Machine-learning estimates, not calculations

Q: What does ML-estimated r2SCAN+rVV10 give for LaRh(111) on cubic GeTe(110) (remark: this method failed a lab check: work of separation)?
A: The interface separation energy is 1.62 J m-2.

Q: What does ML-estimated r2SCAN+rVV10 give for Bi₂SiO₅(100) on HgF₂(100)?
A: The interface separation energy is 2.21 J m-2.

Task: estimate the ML-estimated r2SCAN+rVV10 result for TiC(100) on CdZnTe₂(100) [zincblende (110)] (remark: this method failed a lab check: work of separation).
Answer: interface separation energy 0.59 J m-2

Q: What does ML-estimated r2SCAN+rVV10 give for P42/n Nb3Si(100) on I4/mmm In(110)?
A: The interface separation energy is 2.56 J m-2.

Q: What does ML-estimated r2SCAN+rVV10 give for PtIn₂(111) on ThCu₂P₂(0001) (remark: this method failed a lab check: work of separation)?
A: The interface separation energy is 1.17 J m-2.

Task: estimate the ML-estimated r2SCAN+rVV10 result for P4/mmm NbIr(110) on P43212 Cu2S(100) (remark: this method failed a lab check: work of separation).
Answer: interface separation energy 2.23 J m-2

Q: What does ML-estimated r2SCAN+rVV10 give for Ni₃S₂(01-12) on BaSnO₃(100) (remark: this method failed a lab check: work of separation)?
A: The interface separation energy is 2.06 J m-2.

Q: What does ML-estimated r2SCAN+rVV10 give for WSi₂(001) on Y₂C(10-14)?
A: The interface separation energy is 3.2 J m-2.

Q: What does ML-estimated r2SCAN+rVV10 give for AlAs(110) on AgLaOS(001)?
A: The interface separation energy is 1.03 J m-2.

Q: What does ML-estimated r2SCAN+rVV10 give for NbIr(101) on Cu₂HgGeS₄(103) (remark: this method failed a lab check: work of separation)?
A: The interface separation energy is 2.76 J m-2.

Task: estimate the ML-estimated r2SCAN+rVV10 result for Ag(111) on Nb₅Si₃(110).
Answer: interface separation energy 2.73 J m-2

Q: What does ML-estimated r2SCAN+rVV10 give for PaN(100) on YPt₃(110)?
A: The interface separation energy is 4.46 J m-2.